tetragonal ZnZrTi₂ (space group P4/mmm); ML-r²SCAN; elastic stiffness constant C12: 72 GPa
tetragonal Ta₂W₆C (space group P4/mmm); ML-r²SCAN; elastic stiffness constant C12: 197 GPa
Mg6InPd (space group P4/mmm); ML-r²SCAN; elastic stiffness constant C12: 34 GPa
hexagonal RuSi₆Bi₂ (space group P6̄2m); ML-r2SCAN+rVV10; elastic stiffness constant C12: 73 GPa
tetragonal Rh₂VHf₃ (space group P4/mmm); ML-r²SCAN; elastic stiffness constant C12: 136 GPa
monoclinic Al₂Zn₂Ag₄Mg (space group C2/m); ML-r²SCAN; elastic stiffness constant C12: 72 GPa
CoIrPd6 (space group Pm); ML-r²SCAN; elastic stiffness constant C12: 156 GPa
cubic GaLu₃O (space group Pm3̄m); ML-r²SCAN; elastic stiffness constant C12: 53 GPa
monoclinic AlAsS₃ (space group C2/m); ML-r2SCAN+rVV10; elastic stiffness constant C12: 19 GPa
CaLaTa4V3Co3 (space group P63/mmc); ML-r²SCAN; elastic stiffness constant C12: 91 GPa
orthorhombic ZnSr₂Se₃ (space group Pnma); ML-r²SCAN; elastic stiffness constant C12: 29 GPa
rhombohedral In₃LaSiGe₂P (space group R3̄); ML-r²SCAN; elastic stiffness constant C12: 40 GPa